# Learned estimates of DFT results for known or invented materials (not calculations)

amorphous Ge₁₄As₁₈Sb₂₆Se₄₂ (at.%) by ML-r2SCAN with HSE06's shift (remark: a learned potential made the glass; this method failed a lab check) => estimated optical band gap Eg from the Tauc plot 0.94 eV
amorphous Sn₁₃Se₆₁S₂₆ (at.%) by ML-r2SCAN with HSE06's shift (remark: a learned potential made the glass; this method failed a lab check) => estimated optical band gap Eg from the Tauc plot 1.49 eV
amorphous Hf58Ni27Sr15 oxide by ML-r2SCAN with HSE06's shift (remark: a learned potential made the glass; this method failed a lab check) => estimated optical band gap Eg from the Tauc plot 4.82 eV
amorphous Sb₂₆Te₅₄S₂₀ (at.%) by ML-r2SCAN with HSE06's shift (remark: a learned potential made the glass; this method failed a lab check) => estimated optical band gap Eg from the Tauc plot 0.68 eV
amorphous Ge53Te26Se21 by ML-r2SCAN with HSE06's shift (remark: a learned potential made the glass; this method failed a lab check) => estimated optical band gap Eg from the Tauc plot 0.46 eV
amorphous La₄O₉₆ (at.%) by ML-r2SCAN with HSE06's shift (remark: a learned potential made the glass; this method failed a lab check) => estimated optical band gap Eg from the Tauc plot 4.51 eV
amorphous Hf47Al28Zr25 oxide by ML-r2SCAN with HSE06's shift (remark: a learned potential made the glass; this method failed a lab check) => estimated optical band gap Eg from the Tauc plot 5.39 eV
amorphous Si37Zr35Co28 oxynitride with 36% N by ML-r2SCAN with HSE06's shift (remark: a learned potential made the glass; this method failed a lab check) => estimated optical band gap Eg from the Tauc plot 3.55 eV
amorphous Zn36Ge31W23In10 oxide by ML-r2SCAN with HSE06's shift (remark: a learned potential made the glass; this method failed a lab check) => estimated optical band gap Eg from the Tauc plot 4.11 eV
a-Nb₂O₅–TiO₂–ZrO₂–BaO (26.6 mol% Nb₂O₅, 44.3 mol% TiO₂, 20.3 mol% ZrO₂, 8.9 mol% BaO) by ML-r2SCAN with HSE06's shift (remark: a learned potential made the glass; this method failed a lab check) => estimated optical band gap Eg from the Tauc plot 4.19 eV
amorphous (SiO₂)₀.₈₃₁(Al₂O₃)₀.₀₉₃(GeO₂)₀.₀₇₇ by ML-r2SCAN with HSE06's shift (remark: a learned potential made the glass; this method failed a lab check) => estimated optical band gap Eg from the Tauc plot 6.13 eV
amorphous Ga73La15Sr12 oxynitride with 50% N by ML-r2SCAN with HSE06's shift (remark: a learned potential made the glass; this method failed a lab check) => estimated optical band gap Eg from the Tauc plot 2.93 eV